Estimates for ideal, clean interfaces

a film of BaBr2(001) on SiC2N4(111) was studied in ML-estimated r²SCAN+rVV10, where its work of separation equals 0.7 J/m^2. CuPd(110)/Sn-terminated Ti2SnC(0001) was studied in ML-estimated r²SCAN+rVV10 (remark: this method has passed no lab check, and failed one on pairs that react), where its work of separation equals 3 J/m^2. a film of cubic TaN(100) on Be(0001) was studied in ML-estimated r²SCAN+rVV10, where its work of separation equals 2.6 J/m^2. Within ML-estimated r²SCAN+rVV10, Pm-3m MgAu(110) on Pm-3m LaPb3(110) is found to have a work of separation of 1.3 J/m^2. a film of Cr2AlC(0001) on MnPd(001) was studied in ML-estimated r²SCAN+rVV10, where its work of separation equals 4.8 J/m^2. Within ML-estimated r²SCAN+rVV10, P-31m Ta2N(0001) on Fm-3m NiSi2(111) is found to have a work of separation of 4.1 J/m^2. Within ML-estimated r²SCAN+rVV10, a film of BaMg2Sb2(0001) on NaHF2(01-12) is found to have a work of separation of 0.6 J/m^2. a film of NaInSe2(01-12) on Pr2O2Te(101) was studied in ML-estimated r²SCAN+rVV10, where its work of separation equals 0.5 J/m^2. Within ML-estimated r²SCAN+rVV10, a film of PtCoO2(0001) on NbAs2(10-1) is found to have a work of separation of 4 J/m^2. a film of CoSi(111) on PtSn2(111) was studied in ML-estimated r²SCAN+rVV10, where its work of separation equals 2.2 J/m^2. Within ML-estimated r²SCAN+rVV10, Im-3m Mo(110) on P21/m HfTe3(001) is found to have a work of separation of 1.9 J/m^2. a film of Cu2HgSiTe4(001) on Ba2SnO4(001) was studied in ML-estimated r²SCAN+rVV10, where its work of separation equals 0.8 J/m^2. a film of ZnSiN2(100) on SnS2(0001) was studied in ML-estimated r²SCAN+rVV10, where its work of separation equals 0.5 J/m^2. a film of Ba2TiSi2O8(110) on ZnSiN2(100) was studied in ML-estimated r²SCAN+rVV10, where its work of separation equals 1.6 J/m^2. Ta(110)/KBr(001) was studied in ML-estimated r²SCAN+rVV10 (remark: this method failed a lab check: a work of adhesion's change between two substrates), where its work of separation equals 0.5 J/m^2. a film of LuS(100) on BaZrO3(100) was studied in ML-estimated r²SCAN+rVV10 (remark: this method failed a lab check: work of separation), where its work of separation equals 1 J/m^2.